ML estimates for possibly hypothetical materials

When InTiVF6 (P1) is calculated with ML-r2SCAN+U+rVV10, the elastic constant (C33) is 40 GPa.
We ran ML-r2SCAN+rVV10 on monoclinic Ba2S4YZn (P2/m, #10) and found that its elastic constant (C33) is 92 GPa.
When monoclinic Ca5PbS6 (C2/m, #12) is calculated with ML-r2SCAN+rVV10, the elastic constant (C33) is 108 GPa.
When tetragonal Co4Nb4Si4Ta (I4/m, #87) is calculated with ML-r2SCAN, the elastic constant (C33) is 379 GPa.
When monoclinic Mn7N10Sr (Pc, #7) is calculated with ML-r2SCAN, the elastic constant (C33) is 132 GPa.
We ran ML-r2SCAN on trigonal C4ScTiW2 (P-3m1, #164) and found that its elastic constant (C33) is 545 GPa.
When trigonal B3CFe3Ge2Sc (P-3, #147) is calculated with ML-r2SCAN, the elastic constant (C33) is 269 GPa.
We ran ML-r2SCAN+rVV10 on oxammite ((NH4)2C2O4·H2O) and found that its elastic constant (C33) is 38 GPa.
When trigonal MgP2Pt2Sr (P-3m1, #164) is calculated with ML-r2SCAN, the elastic constant (C33) is 130 GPa.
We ran ML-r2SCAN on tetragonal Ag2Ba2Ce2O11Ti2 (P4/mmm, #123) and found that its elastic constant (C33) is 175 GPa.
When Y19Ag8P12Pt14 (Immm) is calculated with ML-r2SCAN, the elastic constant (C33) is 179 GPa.
We ran ML-r2SCAN on Ti2PbSi3 (Pmmn) and found that its elastic constant (C33) is 143 GPa.
We ran ML-r2SCAN+rVV10 on tetragonal Ho5Sb3 (P-4m2, #115) and found that its elastic constant (C33) is 136 GPa.
We ran ML-r2SCAN on monoclinic C2GeInSr3 (P21/m, #11) and found that its elastic constant (C33) is 67 GPa.
We ran ML-r2SCAN on tetragonal Co5Rh (P4/mmm, #123) and found that its elastic constant (C33) is 279 GPa.
We ran ML-r2SCAN on orthorhombic Al10Au2Ca5Zn13 (Immm, #71) and found that its elastic constant (C33) is 129 GPa.